NaPr$_{2}$AgS$_{4}$ (Cmcm, #63) by ML-r2SCAN+rVV10 → bulk modulus B<sub>0</sub> 56 GPa